Properties predicted by machine learning for known or invented materials.

We ran ML-HSE06 on monoclinic Ag2NaRb3P2 (Pm) and found that its predicted energy gap is 1.66 eV.